Estimated by a model fitted to DFT

Within surrogate r²SCAN+rVV10, P213 RhSi(110) on Pm-3n V3Sb(110) is found to have a W_sep of 5.31 J/m².
Within surrogate r²SCAN+rVV10, SrSe(100) (Fm-3m) covered by PdCoO2(0001) (R-3m) (remark: this method failed a lab check: work of separation) is found to have a W_sep of 1.82 J/m².
F-43m CdS(100) on Im-3 IrP3(100) was studied in surrogate r²SCAN+rVV10, where its W_sep equals 1.4 J/m².
Pnma NiGe(001) on P63/mmc Tc(0001) was studied in surrogate r²SCAN+rVV10, where its W_sep equals 3.34 J/m².
Within surrogate r²SCAN+rVV10, CoO(100) (Fm-3m) covered by TiGa3(001) (I4/mmm) (remark: this method failed a lab check: work of separation) is found to have a W_sep of 1.3 J/m².
Within surrogate r²SCAN+rVV10, R-3m Bi4Se3(0001) on P6/mmm YbSi2(11-21) is found to have a W_sep of 0.85 J/m².
Within surrogate r²SCAN+rVV10, ZnCl2(010) (Pna2_1) covered by CuInTe2(001) (I-42d) is found to have a W_sep of 0.77 J/m².
Within surrogate r²SCAN+rVV10, ZrW2(110) (Fd-3m) covered by Hf5Ge3(10-10) (P6_3/mcm) is found to have a W_sep of 6.15 J/m².
Within surrogate r²SCAN+rVV10, Co(111) (Fm-3m) covered by LaNi2(110) (Fd-3m) is found to have a W_sep of 3.29 J/m².
PtIn2(111) (Fm-3m) covered by Cu(111) (Fm-3m) was studied in surrogate r²SCAN+rVV10, where its W_sep equals 2.03 J/m².
Within surrogate r²SCAN+rVV10, Zr3Te(100) (I-4) covered by Li(110) (Im-3m) is found to have a W_sep of 1.54 J/m².
Within surrogate r²SCAN+rVV10, InGaP2(112) (P-4m2) [zincblende (110)] covered by RbO(011) (Immm) is found to have a W_sep of 0.3 J/m².
I-42d CdSnP2(110) on I-42d ZnSnAs2(110) was studied in surrogate r²SCAN+rVV10, where its W_sep equals 1.59 J/m².
Within surrogate r²SCAN+rVV10, the interface between Co(0001) and B-terminated aluminium diboride-type ScB2(11−21) (remark: this method has passed no lab check, and failed one on pairs that react) is found to have a W_sep of 4.62 J/m².
Within surrogate r²SCAN+rVV10, C2/m Ni3Sn4(100) on Cmc21 Ca3Ti2O7(100) (remark: this method failed a lab check: work of separation) is found to have a W_sep of 1.5 J/m².
Within surrogate r²SCAN+rVV10, P4/mbm V3B2(100) on R-3m RbDyS2(0001) (remark: this method failed a lab check: work of separation) is found to have a W_sep of 0.47 J/m².